formula & symmetry & method & interband ε2 (5 eV) \\
\hline
In5Ga10Ru6Rh3 & P21 & ML-r2SCAN & 13 \\